LaIr5 deposited on AlGaSb2 (001) was studied in ML-DFT-r2SCAN, where its interface energy equals -0.64 J/m².
Within ML-DFT-r2SCAN, TiB2 deposited on AlGaSb2 (001) is found to have an interface energy of 2.19 J/m².
Ta deposited on BeTe (001) was studied in ML-DFT-r2SCAN, where its interface energy equals 1.05 J/m².
TiIr3 deposited on diamond (111) was studied in ML-DFT-r2SCAN, where its interface energy equals 3.53 J/m².
NbPtSi on AlGaSb2(110) was studied in ML-DFT-r2SCAN, where its interface energy equals 0.91 J/m².
V3Rh deposited on Cd2SeTe (001) was studied in ML-DFT-r2SCAN, where its interface energy equals 1.09 J/m².
Hf3Si2 on 6H-SiC(0001) was studied in ML-DFT-r2SCAN, where its interface energy equals 1.80 J/m².
Within ML-DFT-r2SCAN, Nb deposited on SiGe (100) is found to have an interface energy of 0.01 J/m².
Within ML-DFT-r2SCAN, Zr3Si2 deposited on β-Ga2O3 (100) is found to have an interface energy of -2.42 J/m².
RhBi on Si(110) was studied in ML-DFT-r2SCAN, where its interface energy equals -0.82 J/m².
Within ML-DFT-r2SCAN, Co2B on O-terminated diamond(111) is found to have an interface energy of -2.63 J/m².
Pt2Si deposited on AlGaAs2 (001) was studied in ML-DFT-r2SCAN, where its interface energy equals 0.69 J/m².
Within ML-DFT-r2SCAN, VNi3 deposited on GaN (0001) is found to have an interface energy of 1.99 J/m².
Within ML-DFT-r2SCAN, Ti5Si3 deposited on ZnSe (001) is found to have an interface energy of 0.39 J/m².
La3In deposited on AlN (0001) was studied in ML-DFT-r2SCAN, where its interface energy equals 1.11 J/m².
FeCo2Si deposited on Ge (100) was studied in ML-DFT-r2SCAN, where its interface energy equals 2.15 J/m².